Values estimated by a neural network.

* MgS$_{0.9375}$Te$_{0.0625}$/In$_{0.625}$Al$_{0.375}$As heterojunction on a (001) Si substrate: ML-HSE06+SOC (remark: this method failed a lab check) CBO (In$_{0.625}$Al$_{0.375}$As relative to MgS$_{0.9375}$Te$_{0.0625}$) -0.43 eV
* AlAs$_{0.125}$Sb$_{0.875}$/Al$_{0.625}$Ga$_{0.375}$As$_{0.125}$Sb$_{0.875}$ heterojunction on a (001) ZnTe substrate: ML-HSE06+SOC (remark: this method failed a lab check) CBO (Al$_{0.625}$Ga$_{0.375}$As$_{0.125}$Sb$_{0.875}$ relative to AlAs$_{0.125}$Sb$_{0.875}$) 0.05 eV
* CsK3I4 (space group P42nm): ML-HSE estimated E$_{gap}$ 4.81 eV
* orthorhombic Ba-Ir-In compound Ba$_2$Ir$_2$In (space group Cmmm): ML-r²SCAN room-temperature resistivity 45.4 μΩ-cm
* orthorhombic lanthanum iron boride LaFe$_2$B$_6$ (space group Immm): ML-r²SCAN room-temperature resistivity 50 μΩ-cm
* hexagonal barium chromium selenide Ba$_3$CrSe$_5$ (space group P6$_3$/mcm), vanadium incorporated on the chromium sublattice, Δμ at the growth limit of lowest defect ΔH$_f$: ML-r2SCAN+rVV10 with HSE06 band edges (remark: further charges may be stable) ΔH$_f$ (E$_F$ = E$_{VBM}$ + E$_g$/2) 0.26 eV
* Cu3SbPd7 (space group P2221): ML-r²SCAN shear modulus 46.0 GPa
* tetragonal tantalum aluminum fluoride TaAlF$_4$ (space group P4$_2$/ncm): ML-r²SCAN (remark: without LO-TO splitting) highest phonon wavenumber at q = 0 (without LO–TO splitting) 642 cm-1
* LaAuBi (space group F-43m), Au and Bi on each other's sites, charge: 0: ML-r2SCAN+rVV10 defect formation energy E$_{form}$ of a closely spaced antisite pair 1.51 eV
* cubic bismuth yttrium oxide Bi$_3$YO$_6$ (space group Ia$\bar{3}$), bismuth vacancy diffusion, ion charge: 3, path: the easiest: ML-HSE06 on a learned potential's paths diffusion barrier 1.54 eV
* Al(S) alloy at 750 K: ML-r²SCAN grain boundary segregation free energy -1.03 eV
* orthorhombic Ba$_4$As$_2$Se (space group Pbam): ML-r2SCAN+rVV10 (remark: without LO-TO splitting) highest phonon wavenumber at q = 0 (without LO–TO splitting) 160 cm-1
* bilayer SnSiS3: ML-r2SCAN+rVV10 (remark: this method failed a lab check) work of adhesion (W$_{ad}$) 0.277 J m⁻²
* hexagonal manganese molybdenum boride Mn$_2$MoB (space group P6$_3$/mmc): ML-GGA-PBEsol compression modulus 292 GPa
* Pnma SrGd2O4(001) on P63mc ZnO(0001)B, fit 2: ML-r2SCAN+rVV10 with HSE06 band edges (remark: 4f levels left out) VBO (SrGd$_2$O$_4$ relative to ZnO) 0.16 eV
* Cs2MgTiO4 (space group I-4): ML-PBE0 optical permittivity ε$_{opt}$ 2.96